Estimates, from a fitted model

Columns: ML-estimated thermal conductivity [W m⁻¹ K⁻¹]; ML-estimated Debye temperature [K]
Ta₂GePdSe₈: 2.89 191
Al2Bi3As5Pb3O21: 1.28 301
Zn₀.₁₄Cd₀.₈₆Te: 2.36 166
Cd₀.₀₉Zn₀.₉₁Te: 4.95 218
SmCd₂As₂: 2.80 242
YbAg0.92Cs0.08S2: 1.10 217
NaLa(RuSe₃)₂: 1.02 228
Bi₇S₈: 0.88 174
LaInSe₂O: 1.55 230
VIrSb: 6.1 279
Fe₁.₇₃Ge₁.₂₇O₄ [Fd3̄m, No. 227]: 6.0 524
Rb₃Er₂I₆Cl₃ [P3̄m1, No. 164]: 0.486 122
Ce₁.₁₂Ir₀.₉₈Ga₀.₀₉Sn₀.₈₁: 1.43 210
Hf₃Ag₄: 26.6 255
SrSmTaCO₇: 1.10 388
Hg2CuTi-type Mn₂NiSb: 14.6 281
Sr4GdB3O10 [Cm]: 1.54 408
MgAu2S4: 1.92 217
Si0.9Ge0.1O2: 4.06 551
Cs₂Mo₂S₂O₁₁: 1.44 220
BaNi₁.₈₇Co₀.₁₃As₂: 12.5 242
Cr₃AuCl₁₂: 1.08 181
TaTl₂AgSe₄: 0.384 112
Ba₃Ca₂P₄: 1.29 255
Lu₆Sb₂Ni: 5.4 203
PbIr₂O₄: 4.34 260
Zr2Sc2O7: 2.49 643
Ca₄Nb₄GeAl₂O₁₉: 1.40 491
KNdTi2O6: 2.39 550
BaSbS₂F [P4/nmm, No. 129]: 1.14 209
Ba₀.₁Cd₀.₉F₂: 1.96 303
LuGe₄Te₈: 0.84 167